Calculated results with some random noise added

We ran approximate HSE on Sc on Hf's site next to Sc on Hf's site in HfZrO4 in Pc (an ordered alloy) and found that its E$_{CBM}$ - E(0/2-) is 4.15 eV.
We ran approximate HSE on a pair made of gallium replacing aluminum and magnesium replacing aluminum (Ga$_{\mathrm{Al}}$–Mg$_{\mathrm{Al}}$) in wurtzite aluminium nitride and found that its binding energy of the complex (positive = bound) for (Ga$_{\mathrm{Al}}$–Mg$_{\mathrm{Al}}$)$^{×}$ from Ga$_{\mathrm{Al}}^{×}$ + Mg$_{\mathrm{Al}}^{×}$ is 0.31 eV.